Values estimated by a neural network for materials that may not exist:

* Na3Tl3CaCl8 (space group R-3m): ML-r2SCAN+rVV10 formation energy -1.87 eV/atom
* SnGa2GeN4 (space group I-42m), (001) surface, from the bulk band edges: ML-HSE06 ionization potential 4.93 eV
* HfLu2C (space group Cmmm), (021) slab: ML-r²SCAN work function 3.35 eV
* SrBiO(BO3) (space group Pnma), (101) slab, from the bulk band edges: ML-HSE06 ionization potential 6.54 eV
* Rb2LaPuTe4 (space group P2/m): ML-r2SCAN+rVV10 hole mass 1.01 m_e
* BaAl2In2P4H (space group P21/m): ML-r2SCAN and r2SCAN+rVV10 static dielectric constant 14.6
* MnAs on O-terminated diamond(111): ML-r²SCAN interface energy -2.47 J/m²
* a-SiO2/(Tb,Gd)Ox/a-HfO2 (Tb:Gd = 75:25 in the interlayer): ML-r²SCAN (remark: a learned potential made the glass; this method failed a lab check; the HfO2 is largely crystalline) threshold shift -0.423 V
* Cs2KInAs2 (space group Ibam), (121) surface: ML-r2SCAN+rVV10 ionization potential 2.29 eV
* melt-quenched amorphous (HfO2)0.6(ZrO2)0.23(SiO2)0.17: ML-r2SCAN+rVV10 (remark: a learned potential made the glass) Young's modulus 131 GPa
* crystalline CoAu on amorphous HfO2 with 7 O/nm² between them: ML-r²SCAN (remark: a learned potential made the glass) unrelaxed work of separation 2.43 J/m²
* Y4Ga5Ni3Ge2 (space group P213), (110) slab: ML-r²SCAN surface energy 1.37 J/m2
* YAu2Al4 (space group Pnma): ML-r²SCAN plasma frequency 3.66 eV
* Ni3SrGa4Al2O12Te (space group Cm): ML-HSE06 predicted band gap 2.45 eV
* CaInVF6 (space group P312): ML-HSE06 predicted band gap 3.06 eV
* a-Fe75Mo5P20: ML-r²SCAN (remark: a learned potential made the glass) density 7.30 g/cm³